A fitted model's guesses for materials that may not exist.

[ML-r2SCAN meta-GGA] Na₂AcReN₄ (space group #31): enthalpy of formation = -0.78 eV per atom